At the ML-HSE06 level, LaC4O4·2H2O in #148 shows a high-frequency dielectric constant of 2.69.